Y4Ru2Pd [R-3m] / ML-r²SCAN / compression modulus: 89 GPa
Fe2In3ScO9 [Cmcm] / ML-r2SCAN+U+rVV10 / compression modulus: 192 GPa
CaS2O7 [P-1] / ML-r²SCAN / compression modulus: 20.2 GPa
Ni3ZnO4 [P63/mmc] / ML-r2SCAN+rVV10 / compression modulus: 211 GPa
PdLaGaTeSe3 [P1] / ML-r2SCAN+rVV10 / compression modulus: 49.6 GPa
BaPdSc2O6 [Cmcm] / ML-r²SCAN / compression modulus: 114 GPa
VNiGa [Pnma] / ML-r²SCAN / compression modulus: 151 GPa
TbK3 [Pm-3m] / ML-r²SCAN / compression modulus: 8.9 GPa
Sr12Mg6Al16Rh3 [P63/mcm] / ML-r²SCAN / compression modulus: 45.6 GPa
Rh6Ga5Al [Immm] / ML-r²SCAN / compression modulus: 213 GPa
Ti4Al8Si3Ge6Te16 [P-3m1] / ML-PBEsol / compression modulus: 29.3 GPa
Y5Mg16Si24 [P21/c] / ML-r²SCAN / compression modulus: 71 GPa
Pt2O [Pbcn] / ML-r²SCAN / compression modulus: 222 GPa
SrRhPt2Ga4 [R-3m] / ML-PBEsol / compression modulus: 97 GPa
TaNbAl2Cu2Ir2 [P63/mmc] / ML-r²SCAN / compression modulus: 213 GPa
GaP3N6 [Pm] / ML-r2SCAN+rVV10 / compression modulus: 158 GPa
Nb6CoAl [Pm-3] / ML-r²SCAN / compression modulus: 173 GPa
SrMo6Se8 [R-3] / ML-r²SCAN / compression modulus: 58 GPa
Y8Mg3In4Ag15 [Pmn21] / ML-r²SCAN / compression modulus: 75 GPa
MgRh2PdB [P4/mmm] / ML-r²SCAN / compression modulus: 183 GPa
TlNa3Ga4Se6 [C2/m] / ML-r2SCAN+rVV10 / compression modulus: 36.9 GPa
Nb15AlC16 [P1] / ML-r²SCAN / compression modulus: 295 GPa
CaLaZnSi3 [Fmmm] / ML-r²SCAN / compression modulus: 76 GPa
Sr2Se3S [Pm] / ML-r2SCAN+rVV10 / compression modulus: 42.3 GPa
NiSnF6 [R-3] / ML-r2SCAN+U / compression modulus: 29.4 GPa
Sr2BeNiTe3O [P212121] / ML-r²SCAN / compression modulus: 43.1 GPa
Ti2MnCoIr2Ga2 [P-4m2] / ML-r²SCAN / compression modulus: 182 GPa
K8Zr18N27 [P-3m1] / ML-r²SCAN / compression modulus: 135 GPa
Ga10HgSnSb4 [I422] / ML-r²SCAN / compression modulus: 52 GPa
HfNi4Cu [F-43m] / ML-r²SCAN / compression modulus: 204 GPa
CsNaY2Zr2O8 [P-421m] / ML-r²SCAN / compression modulus: 79 GPa
PaF3 [Pmn21] / ML-r²SCAN / compression modulus: 91 GPa